# Properties predicted by machine learning for possibly hypothetical materials (not first-principles results)

Y6SiAs2Te3 in C2/m by ML-r2SCAN+rVV10 => interband part of Im ε(ω) at a photon energy of 2 eV 7.4
CsAcTiTe4 in P2_1/m by ML-r2SCAN+rVV10 => energy of the next conduction band above the lowest one 0.08 eV
Pd2Al3 in I4/mmm by ML-DFT-r2SCAN => interband part of Im ε(ω) at a photon energy of 2 eV 17.7
KBaGd2ONCl4 in C2/m by ML-r2SCAN+rVV10 => magnetic energy difference ΔE = E_other − EFM (lowest-energy other order) -7 meV per magnetic atom
CaPdCuAs2 in I-4m2 by ML-DFT-r2SCAN => interband part of Im ε(ω) at a photon energy of 0.5 eV 13.9
La9SnTe3O10 in R3c by ML-r2SCAN, of the electrons alone, at long wavelengths => optical refractive index 2.76
Ba(110) deposited on TaN-terminated ε-TaN-type TaN(11−21) by ML-r2SCAN+rVV10 (remark: this method failed a lab check) => work of adhesion (limited to the metal's work of cohesion) 0.79 J m⁻²
Sr3Y4O9 in R32 by ML-r2SCAN shifted to the HSE06 gap => index of refraction for c-polarized light (589 nm) 1.90
HfGa2Sn in P4/mmm by ML-DFT-r2SCAN => rms electron group velocity at EF 9.0 ×10⁵ m/s
Nb3Se in Pm-3n by ML-DFT-r2SCAN => Young's modulus E 245 GPa
RhMoGaC in P-6m2 by ML-DFT-r2SCAN => solar absorptance of an opaque sample 43.1 %
CsAlTe2 in Pmn2_1 by ML-r2SCAN+rVV10 => predicted dE_g^dir/d ln V 0.25 eV